| formula | functional | remark | separation work [J/m²] |
|---|---|---|---|
| tetragonal MgF2(110)/trigonal GeO2(10-11) interface | ML-r²SCAN+rVV10 | this method failed a lab check | 0.86 |
| tetragonal K2PtCl4(100)/trigonal SiO2(10-10) interface | ML-r²SCAN+rVV10 | this method failed a lab check | 0.61 |
| Fm-3m Ag(100) on P63mc MgTe(11-20) | ML-r²SCAN+rVV10 | this method failed a lab check | 0.77 |
| cubic TmMg(100)/trigonal Ag2BaS2(0001) interface, coincidence cell 2 | ML-r²SCAN+rVV10 | this method failed a lab check | 2.79 |